Values estimated by a neural network for possibly hypothetical materials (not calculations):

Task: estimate the ML-r2SCAN result for Zn₃Zr₃MgLi₄S₁₂ in P6₃mc.
Answer: r2SCAN-calculated ε_inf 6.2

Q: What does ML-HSE06 give for Bi2TeSe6 in Pnma?
A: The clamped-ion dielectric permittivity ε(∞) is 14.